glassy (SnO2)0.571(Ga2O3)0.143(TiO2)0.286 by ML-r2SCAN+rVV10 (remark: a learned potential made the glass) → energy of formation -2.19 eV/atom
glassy Ga15Ge6Se64S15 (at.%) by ML-r2SCAN+rVV10 (remark: a learned potential made the glass) → energy of formation -0.21 eV/atom
glassy (SiO2)0.599(GeO2)0.332(Al2O3)0.037(B2O3)0.032 by ML-r2SCAN+rVV10 (remark: a learned potential made the glass) → energy of formation -2.55 eV/atom
amorphous Fe67B18Ni15 by ML-r2SCAN (remark: a learned potential made the glass) → energy of formation 0.03 eV/atom
glassy (ZrO2)0.825(SiO2)0.144(Al2O3)0.031 by ML-r2SCAN+rVV10 (remark: a learned potential made the glass) → energy of formation -3.54 eV/atom
glassy (B2O3)0.399(TiO2)0.601 by ML-r2SCAN+rVV10 (remark: a learned potential made the glass) → energy of formation -2.85 eV/atom
amorphous Ge40Zn34Sn26 oxide by ML-r2SCAN+rVV10 (remark: a learned potential made the glass) → energy of formation -1.69 eV/atom
amorphous Y45Si38Al11Ag6 oxide by ML-r2SCAN+rVV10 (remark: a learned potential made the glass) → energy of formation -3.36 eV/atom
glassy Ge59Si14Te27 (at.%) by ML-r2SCAN+rVV10 (remark: a learned potential made the glass) → energy of formation 0.13 eV/atom
glassy (TiO2)0.906(Al2O3)0.042(SiO2)0.052 by ML-r2SCAN+rVV10 (remark: a learned potential made the glass) → energy of formation -3.27 eV/atom
amorphous Ge27Te34S39 by ML-r2SCAN+rVV10 (remark: a learned potential made the glass) → energy of formation -0.13 eV/atom
glassy (Ta2O5)0.64(Y2O3)0.36 by ML-r2SCAN+rVV10 (remark: a learned potential made the glass) → energy of formation -3.34 eV/atom